Rough figures, taken from calculations and perturbed at random

* 4H-SiC, complex of the N interstitial and an interstitial O atom at nearest-neighbour separation: approximate HSE06 (remark: N_i–O_i can rearrange into a lower defect; at or just beyond a band edge in HSE06) transition level above valence band (-1/-3) 3.26 eV
* monoclinic HfO2 (P21/c), tungsten on the hafnium site beside substitutional lutetium on the hafnium sublattice: approximate HSE06 position of the -1/-2 level above the VBM 5.03 eV
* monoclinic ZrO2 (P21/c), N on the O site next to a H atom at an interstitial site: approximate HSE06 +2/0 level, VBM-referenced 1.37 eV
* w-AlN, zinc substituting for aluminum: approximate HSE06 transition level above valence band (+1/0) -0.02 eV
* hexagonal GaN, As on N's site next to S on N's site: approximate HSE06 transition level above valence band (+2/+1) 0.02 eV